# Estimates from a network trained on simulations for known or invented materials (not simulated directly)

[ML-r²SCAN] Fe3Co3Sn2 (I4mm): plasma frequency = 4.95 eV
[ML-r²SCAN] K2Na6Mg7ZnH24 (R-3): m_e* = 0.52 m_e
[ML-r²SCAN+rVV10] Nb₅B₆(010)/La₂TiO₅(010) interface (remark: this method failed a lab check): work of separation W_sep = 1.82 J/m²
[ML-r²SCAN] amorphous La₂O₃-Y₂O₃-SiO₂-Ta₂O₅ (27 mol% La₂O₃, 21.3 mol% Y₂O₃ and 15.6 mol% Ta₂O₅, balance SiO₂) (remark: a learned potential made the glass): estimated gap with tail states = 4.21 eV
[ML-r²SCAN] BaYCa2Pt (R-3c): formation enthalpy = -0.47 eV/atom
[ML-HSE] monoclinic Ti₅PtSr₆O₁₈ (Pc): optical dielectric constant = 5.07
[ML-r²SCAN+rVV10] monoclinic Mg₂Ca₃Sr₂Ba₃O₁₀ (P2₁): B_0 = 92 GPa
[ML-r²SCAN] trigonal Ca₂BaS₃ (P3̄m1), (0001)-oriented surface: surface energy γ = 0.84 J/m²